# Machine-learning estimates for materials that may not exist (not calculations)

Calculations on S$_{2}$Sc (P2$_{1}$/c, monoclinic) with ML-DD-RSH-CAM with spin-orbit coupling yield an estimated bandgap energy of 1.27 eV.